Estimates for ideal, clean interfaces

1. R3m NiS(02-21)/R-3m NaYS2(0001) junction: surrogate r2SCAN+rVV10 (remark: this method failed a lab check: work of separation) interface separation energy 0.51 J/m²
2. Fm-3m Ir(100)/Pbcn Mo2C(111) junction: surrogate r2SCAN+rVV10 interface separation energy 5.27 J/m²
3. P-3m1 CaMg2As2(10-11) on P-421m BaTe3(100): surrogate r2SCAN+rVV10 interface separation energy 0.49 J/m²
4. P4132 Nb3Al2C(100)/Pnma HfSi(210) junction: surrogate r2SCAN+rVV10 interface separation energy 3.14 J/m²
5. Cmcm YSi(010)/P-43m Cu3NbS4(110) junction: surrogate r2SCAN+rVV10 (remark: this method failed a lab check: work of separation) interface separation energy 1.45 J/m²
6. Rh(001) coating on Li3PO4(010): surrogate r2SCAN+rVV10 (remark: this method failed a lab check: a work of adhesion's change between two substrates) work of interfacial separation per unit area 0.82 J/m²
7. Fm-3m ZrB12(111)/Pnma YFeO3(110) junction: surrogate r2SCAN+rVV10 (remark: this method failed a lab check: work of separation) interface separation energy 2.26 J/m²
8. Cd(0001) on SrVO3(110) (cubic perovskite structure): surrogate r2SCAN+rVV10 (remark: this method has passed no lab check, and failed one on pairs that react) work of interfacial separation per unit area 0.58 J/m²
9. Pm-3m Pd3Sn(100)/I4/mmm Sr2ZnN2(001) junction: surrogate r2SCAN+rVV10 (remark: this method failed a lab check: work of separation) interface separation energy 1.54 J/m²
10. I4/mmm NbGa3(101) on P42/mnm TiO2(101): surrogate r2SCAN+rVV10 (remark: this method failed a lab check: work of separation) interface separation energy 1.52 J/m²
11. Fd-3m Ge(111)/Pbcm CaNb2O4(010) junction: surrogate r2SCAN+rVV10 interface separation energy 1.38 J/m²
12. P6/mmm HfB2(0001)/I4/mcm Pt3Ge(112) junction: surrogate r2SCAN+rVV10 interface separation energy 5.34 J/m²
13. Fm-3m Co2FeAl(110) on R-3m CaGa2As2(11-20): surrogate r2SCAN+rVV10 (remark: this method failed a lab check: work of separation) interface separation energy 2.16 J/m²
14. P63/mmc VP(10-10)/P6/mmm ThIr5(0001) junction: surrogate r2SCAN+rVV10 interface separation energy 4.28 J/m²
15. R-3c AlF3(10-14) on Fd-3m MgAl2O4(110): surrogate r2SCAN+rVV10 interface separation energy 1.48 J/m²
16. I4/mcm Nb5Si3(101)/Fm-3m TiC(100) junction: surrogate r2SCAN+rVV10 interface separation energy 2.83 J/m²
17. I4/mmm TiH2(101)/R-3c Zr3O(11-23) junction: surrogate r2SCAN+rVV10 interface separation energy 2.51 J/m²
18. F-43m ZnTe(100)/Pm-3m Mg3NF3(100) junction: surrogate r2SCAN+rVV10 interface separation energy 0.84 J/m²
19. R-3m TlErS2(0001)/F-43m BAs(111)A junction: surrogate r2SCAN+rVV10 interface separation energy 0.32 J/m²
20. P6/mmm HfB2(11-20)/Pnma Sr2Sn(001) junction: surrogate r2SCAN+rVV10 (remark: this method failed a lab check: work of separation) interface separation energy 1.85 J/m²
21. Pm-3m SrHg(110) on Pnma YScO3(100): surrogate r2SCAN+rVV10 (remark: this method failed a lab check: work of separation) interface separation energy 1.33 J/m²
22. Pm-3m LaMg(100)/Pm-3m CoAl(111) junction: surrogate r2SCAN+rVV10 interface separation energy 3.45 J/m²
23. P4/mmm MnIr(110) on Pm-3m SrZrO3(100): surrogate r2SCAN+rVV10 (remark: this method failed a lab check: work of separation) interface separation energy 1.75 J/m²
24. Pnma TiB(101)/P-62m Pd2Si(10-10) junction: surrogate r2SCAN+rVV10 interface separation energy 4.02 J/m²